* GeTl₂Y (010) (space group No. 63): ML-r2SCAN surface energy σ 0.34 J m⁻²
* InP0.875Sb0.125/In0.75Ga0.25As on GaSb(001): ML-HSE06+SOC (remark: this method failed a lab check) barrier height for electrons going from InP₀.₈₇₅Sb₀.₁₂₅ to In₀.₇₅Ga₀.₂₅As -0.37 eV